Values estimated by a neural network (not first-principles results)

According to ML-r2SCAN+rVV10, orthorhombic Cs4Rb2GeAs3Au6 (space group No. 65) has a hole mass (along c) of 1.01 m_e.